Learned estimates of DFT results for possibly hypothetical materials (not simulated directly)

ML-r²SCAN run on a-SiO2/a-HfO2 (oxide layer: 50% B + 50% Nb) (remark: a learned potential made the glass; this method failed a lab check; the HfO2 is largely crystalline) finished: V_t shift = -0.19 V
ML-r²SCAN run on a-SiO2/a-HfO2 (oxide layer: 75% Ho + 25% Ta) (remark: a learned potential made the glass; this method failed a lab check; the HfO2 is largely crystalline) finished: V_t shift = -0.23 V
ML-r²SCAN run on amorphous SiO2/HfO2 with an oxide layer of 50% Mg and 50% Pb (remark: a learned potential made the glass; this method failed a lab check; the HfO2 is largely crystalline) finished: V_t shift = -0.68 V
ML-r²SCAN run on a-SiO2/a-HfO2 (oxide layer: 75% U + 25% Ca) (remark: a learned potential made the glass; this method failed a lab check; the HfO2 is largely crystalline) finished: V_t shift = -0.29 V
ML-r²SCAN run on a-SiO2/a-HfO2 (oxide layer: 75% W + 25% Li) (remark: a learned potential made the glass; this method failed a lab check; the HfO2 is largely crystalline) finished: V_t shift = -0.49 V
ML-r²SCAN run on a-SiO2/a-HfO2 (oxide layer: 75% Li + 25% P) (remark: a learned potential made the glass; this method failed a lab check; the HfO2 is largely crystalline) finished: V_t shift = -0.78 V
ML-r²SCAN run on a-SiO2/a-HfO2 (oxide layer: 50% La + 50% W) (remark: a learned potential made the glass; this method failed a lab check; the HfO2 is largely crystalline) finished: V_t shift = -0.42 V
ML-r²SCAN run on a-SiO2/a-HfO2 (oxide layer: 75% La + 25% Li) (remark: a learned potential made the glass; this method failed a lab check; the HfO2 is largely crystalline) finished: V_t shift = -0.74 V